Surrogate-model predictions for known or invented materials (not simulated directly):

compound  functional  remark  rigid work of separation [J/m²]
PdCa–amorphous Al2O3 interface  ML-r²SCAN  a learned potential made the glass  2.06
MoRu–amorphous SiO2 interface  ML-r²SCAN  a learned potential made the glass  1.34
YSb–amorphous ZrO2 interface  ML-r²SCAN  a learned potential made the glass  2.04
AlCo–amorphous ZrO2 interface, with 7 interfacial O atoms per nm²  ML-r²SCAN  a learned potential made the glass  3.41
largely disordered Cu3Ba on amorphous ZrO2  ML-r²SCAN  a learned potential made the glass  2.41
Pt3Re–amorphous Al2O3 interface  ML-r²SCAN  a learned potential made the glass  1.34
Ta3Bi–amorphous SiO2 interface  ML-r²SCAN  a learned potential made the glass  0.29
crystalline TiHfC2–amorphous ZrO2 interface  ML-r²SCAN  a learned potential made the glass  2.00
IrNi–amorphous HfO2 interface, with 2 interfacial O atoms per nm²  ML-r²SCAN  a learned potential made the glass  2.18
V3Nb–amorphous ZrO2 interface, with 4.5 interfacial O atoms per nm²  ML-r²SCAN  a learned potential made the glass  3.59
LaTl–amorphous Al2O3 interface, with 2 interfacial O atoms per nm²  ML-r²SCAN  a learned potential made the glass  2.68
crystalline MoAlN2–amorphous HfSiO4 interface, with 4.5 interfacial O atoms per nm²  ML-r²SCAN  a learned potential made the glass  3.00
Zr3Co–amorphous HfO2 interface  ML-r²SCAN  a learned potential made the glass  3.51
TaTi on amorphous HfO2 with 4.5 O/nm² between them  ML-r²SCAN  a learned potential made the glass  3.58
VW–amorphous Al2O3 interface  ML-r²SCAN  a learned potential made the glass  2.82
crystalline NiW–amorphous HfO2 interface  ML-r²SCAN  a learned potential made the glass  2.94
Ca3Mn–amorphous HfSiO4 interface, with 2 interfacial O atoms per nm²  ML-r²SCAN  a learned potential made the glass  2.60
crystalline Zr3ScC4–amorphous HfO2 interface  ML-r²SCAN  a learned potential made the glass  3.59
Ni3Bi on amorphous SiO2  ML-r²SCAN  a learned potential made the glass  0.04
AgTc on amorphous HfO2  ML-r²SCAN  a learned potential made the glass  0.64
Nb3Hf–amorphous ZrO2 interface, with 7 interfacial O atoms per nm²  ML-r²SCAN  a learned potential made the glass  3.17
Sn3Pt–amorphous HfO2 interface  ML-r²SCAN  a learned potential made the glass  0.47
crystalline WZr–amorphous ZrO2 interface  ML-r²SCAN  a learned potential made the glass  4.07
CoCr–amorphous HfO2 interface, with 4.5 interfacial O atoms per nm²  ML-r²SCAN  a learned potential made the glass  2.76